Estimated by a model fitted to DFT

The complex formed by a N-for-O substitution and an Ag-for-Hf substitution in m-HfO₂ was studied in ML-estimated HSE06, where its binding energy (positive if they attract) (Ag_Hf(-2) + N_O(+1) → Ag_Hf–N_O(-1)) equals 2.28 eV.